an ML model of a dielectric-dependent hybrid + spin-orbit coupling predicts that β-In0.25Ga1.75O3/β-AlIn0.25Ga0.75O3 on β-Ga2O3(010) (remark: this method failed a lab check) has a valence band lineup (β-In0.25Ga1.75O3 measured from β-AlIn0.25Ga0.75O3) of 0.04 eV.
an ML model of a dielectric-dependent hybrid + spin-orbit coupling predicts that the SrZr0.5Ti0.5O3/BiAl0.25Sc0.75O3 heterojunction, coherently strained to (001)-oriented LaInO3 (remark: this method failed a lab check) has a valence band lineup (SrZr0.5Ti0.5O3 measured from BiAl0.25Sc0.75O3) of -0.80 eV.
an ML model of a dielectric-dependent hybrid + spin-orbit coupling gives the SrZr0.75Hf0.25O3/SrZrO3 heterojunction, coherently strained to (001)-oriented Sr0.5Pb0.5SnO3 (remark: this method failed a lab check) a valence band lineup (SrZr0.75Hf0.25O3 measured from SrZrO3) of 0.00 eV.
an ML model of a dielectric-dependent hybrid + spin-orbit coupling predicts that the BiAl0.5Sc0.5O3/Ba0.5Ca0.5Sn0.75Ti0.25O3 heterojunction, coherently strained to (001)-oriented SrTiO3 (remark: this method failed a lab check) has a valence band lineup (BiAl0.5Sc0.5O3 measured from Ba0.5Ca0.5Sn0.75Ti0.25O3) of 1.36 eV.